# Approximate values from a learned model

ML-r2SCAN+rVV10 with HSE06 band edges run on monolayer BiOCl on an Au(111) electrode (remark: this method failed a lab check) finished: n-SBH = 0.1 eV
ML-r2SCAN+rVV10 run on non-crystalline Si₂₄.₅Mg₆.₇Y₄.₃Al₃.₉O₄₅.₄N₁₅.₁ (remark: a learned potential made the glass) finished: Young's modulus (Y) = 121 GPa
ML-DFT (r2SCAN) run on Li₂CdSnO₂S₂ (100) (space group C2) finished: ionization energy = 5.8 eV
ML-r2SCAN+D4 run on Th₂SeCl₂ (space group Imma) finished: shear modulus = 18 GPa
ML-DFT (r2SCAN) run on LaMoB3 (space group P21/m) finished: bare plasma frequency ωpl = 3.2 eV
ML-HSE06 with spin–orbit coupling run on In₀.₁₈₇₅Al₀.₄₃₇₅Ga₀.₃₇₅As/InGaP (In content 43.75%) heterojunction (substrate: InP(001)) (remark: this method failed a lab check) finished: conduction band step from the first layer to the second layer = 0.0 eV
ML-DFT (r2SCAN) run on NiCu₃Si₂ (space group P4/mmm) finished: predicted E_gap = 0.0 eV
ML-hybrid DFT (HSE06) run on Co2Fe4Pt3 (space group C2/m) finished: predicted E_gap = 0.0 eV
ML-DFT (r2SCAN) run on non-crystalline aluminum titanium scandium lanthanum oxide (Al₀.₃Ti₀.₂₉Sc₀.₂₆La₀.₁₅O₁.₆₄₅) (remark: a learned potential made the glass) finished: static k value = 19
ML-r2SCAN+rVV10 run on K₂LiMg₂BiTe₄ (space group P4mm) finished: bulk modulus = 25 GPa
ML-DFT (r2SCAN) run on Ba₂Ti₇O₁₆ (space group R3̄), for T = 300 K finished: lattice thermal conductivity κ_pure of isotopically pure material = 2.5 W/mK
ML-DFT (r2SCAN) run on Li₂SbS₃ (space group C2/m) finished: me* = 0.5 m0